Provenance: each value below was estimated by a machine-learned model emulating the named method, and none was calculated or measured. Some random noise has been added.

Here the pair binding energy (neutral charge states, negative if unbound) for the nearest-neighbour configuration of a single Cu interstitial and substitutional N on the P site in GaP is given by surrogate HSE06 as 0.8 eV.
With surrogate HSE06, the binding energy (drop in energy from two distant neutral defects to one neutral pair) for Ta occupying one Sn site adjacent to substitutional Sb on the O site in rutile SnO2 is 0.1 eV.
When Pd(001) on W2C(111) (ζ-Fe2N structure) with 8.2 O atoms per square nanometre where the two meet (remark: this method has passed no lab check, and failed one on pairs that react) is treated with surrogate r2SCAN+rVV10, the work of separation (relaxed separated slabs minus the joined interface, per unit area, with the impurity on its preferred side) is 1.5 J/m².
The surrogate r2SCAN functional places the relaxed adhesion energy (work per area to split the interface, minimized over which surface keeps the impurity) for Pd(111) in contact with BaO(001) (rock salt structure) across an interface containing 9.9 C atoms per square nanometre (remark: not checked against measurements) at 1.37 J/m².
In the case of the C interstitial bound to a vacancy with two N on neighbouring lattice sites in silicon, the sequential binding energy (energy with which the preformed neutral cluster holds one further neutral interstitial) from surrogate HSE06 is 2.4 eV.
The surrogate HSE06 value of the neutral complex binding energy for an extra S atom between lattice sites paired with a single Au atom replacing Ge at nearest-neighbour distance in germanium is 0.84 eV.
According to surrogate r2SCAN, the interfacial work of separation (both surfaces relaxed, impurity retained by the one that binds it more strongly) for Co-ended CoSi(111) (FeSi structure) coated with W(110), with B at 0.64 monolayer coverage at the boundary (remark: not checked against measurements) equals 3.6 J/m².
For a system consisting of one Ni atom in an interstitial position at the boundary between Si(110) and a film of Ca5Ge3 (remark: an idealized interface), the surrogate r2SCAN interface segregation energy is -1.5 eV.
The value we adopt for the surrogate HSE06 binding energy (cost of moving the two defects far apart, all species neutral) of Se at a site normally held by Si adjacent to a single H atom replacing Si in silicon is 3.2 eV.
Property: interfacial segregation energy (energy at the preferred interface site, taking the semiconductor interior as zero); system: Ru at an interstitial site at the buried interface of ZrC-covered Si(110) (remark: an idealized interface); surrogate r2SCAN value: -2.82 eV.
Method: surrogate r2SCAN+rVV10; property: relaxed film-substrate work of separation; structure: In(101) on ζ-Fe2N-type Mo2C(111) with Al at 11.2 atoms per nm² trapped beneath the film (remark: this method has passed no lab check, and failed one on pairs that react); value: about 1.83 J/m².
Method: surrogate HSE06; property: neutral binding energy (referenced to the two isolated neutral defects, positive if pairing is favoured); structure: the Sc_Si substitutional defect and substitutional Mg in adjacent positions in the Si lattice; value: 2.1 eV.
System: a single Fe atom replacing Cd adjacent to a single Co interstitial in CdTe; functional: surrogate HSE06; defect-pair binding energy (all species neutral, positive for attraction): 1.6 eV.
The surrogate r2SCAN number for the dopant segregation energy (positive if the dopant prefers the semiconductor interior to every interface site) of an interface between amorphous HfO2 and Si3Ge(001) containing substitutional Mg on the Si site (remark: an idealized interface; a learned potential made the glass) is -1.8 eV.
